Learned estimates of DFT results (not first-principles results).

Calculations on a-Al21.5La19.8O52.3N6.5 with ML-r2SCAN with HSE06's shift (remark: a learned potential made the glass; this method failed a lab check) yield a predicted Tauc gap of 4.44 eV.
With ML-r2SCAN with HSE06's shift, we obtain for a-B-Si-Ca-O (cation ratio B:Si:Ca = 50:33:17) (remark: a learned potential made the glass; this method failed a lab check) a predicted Tauc gap of 7.16 eV.
Calculations on a-Zr25.9Nb12.2O21.7N40.3 with ML-r2SCAN with HSE06's shift (remark: a learned potential made the glass; this method failed a lab check) yield a predicted Tauc gap of 2.76 eV.
With ML-r2SCAN with HSE06's shift, we obtain for amorphous Si58La26Nb16 oxide (remark: a learned potential made the glass; this method failed a lab check) a predicted Tauc gap of 4.84 eV.